compound, symmetry, case, method, remark, result
film of CaO(100) (Fm-3m) on MoO3(100) (Pnma), -, -, ML-r²SCAN+rVV10 with HSE06 band edges, -, VBO (CaO relative to MoO3) 2.2 eV
melt-quenched amorphous SnO2/GeO2-doped ZnO (12 mol% SnO2 and 10 mol% GeO2), -, -, ML-r2SCAN, a learned potential made the glass, static relative permittivity ε_r 13
TiAl2/AlGaN2(10-10) stack, -, -, ML-r2SCAN, -, interfacial energy per unit area (γ_int) 0.8 J/m^2
film of MgMoN2(0001) (P6_3/mmc) on HfS3(001) (P2_1/m), -, -, ML-r²SCAN+rVV10 with HSE06 band edges, -, VBO (MgMoN2 relative to HfS3) 1.6 eV
CsCu3O4, "P4/mmm, No. 123", -, "ML-HSE06, on the structure from r²SCAN+U", -, electronic contribution to the dielectric constant 4.1
"interface of SrSnO3 with K0.5Na0.5NbO3, strained to SrTiO3 (001)", -, -, an ML model of a dielectric-dependent hybrid + SOC, this method failed a lab check, VBO (SrSnO3 relative to K0.5Na0.5NbO3) -0.6 eV
Pd2Ge on SiGe(001), -, -, ML-r²SCAN with HSE06 band edges, this method failed a lab check, Schottky barrier to the conduction band 0.8 eV
BaSi2As2, "P4_2mc, No. 105", temperature: 300, ML-r²SCAN+rVV10, -, "Tr(κ_L)/3 of the isotopically pure material at 300 K (BTE, r2SCAN functional) 2.8 W/(m·K)"